SrLi2MnNiS5 (space group I-42m)
functional: ML-r²SCAN
remark: without LO-TO splitting
maximum zone-center phonon frequency (no LO-TO splitting): 412 cm⁻¹

BaZnAlF7 (space group P21/c, No. 14)
functional: ML-r2SCAN+U
remark: without LO-TO splitting
maximum zone-center phonon frequency (no LO-TO splitting): 672 cm⁻¹

Mg4N2Se (space group Cmcm)
functional: ML-r²SCAN
remark: without LO-TO splitting
maximum zone-center phonon frequency (no LO-TO splitting): 626 cm⁻¹

Ni7(CN2)3F8 (space group P21/m, No. 11)
functional: ML-r2SCANh
remark: without LO-TO splitting
maximum zone-center phonon frequency (no LO-TO splitting): 2193 cm⁻¹

Li2In2CS2 (space group R-3m, No. 166)
functional: ML-PBEsol
remark: without LO-TO splitting
maximum zone-center phonon frequency (no LO-TO splitting): 637 cm⁻¹

YInTe3 (space group R3m, No. 160)
functional: ML-r2SCAN+rVV10
remark: without LO-TO splitting
maximum zone-center phonon frequency (no LO-TO splitting): 198 cm⁻¹

Sn4GeSe6 (space group Cc, No. 9)
functional: ML-r²SCAN
remark: without LO-TO splitting
maximum zone-center phonon frequency (no LO-TO splitting): 267 cm⁻¹

CdC4HO4N3·2H2O (space group P21/c, No. 14)
functional: ML-r2SCAN+rVV10
remark: without LO-TO splitting
maximum zone-center phonon frequency (no LO-TO splitting): 3498 cm⁻¹

Rb2NpBr4F2 (space group C2/m)
functional: ML-r²SCAN
remark: without LO-TO splitting
maximum zone-center phonon frequency (no LO-TO splitting): 440 cm⁻¹

C4H12Cl2FeTe4 (space group P21/c, No. 14)
functional: ML-r2SCAN+rVV10
remark: without LO-TO splitting
maximum zone-center phonon frequency (no LO-TO splitting): 3024 cm⁻¹

Gd4Lu7H11O11 (space group P321)
functional: ML-r²SCAN
remark: without LO-TO splitting
maximum zone-center phonon frequency (no LO-TO splitting): 1424 cm⁻¹

In4SbP3 (space group P-43m, No. 215)
functional: ML-r2SCAN+rVV10
remark: without LO-TO splitting
maximum zone-center phonon frequency (no LO-TO splitting): 313 cm⁻¹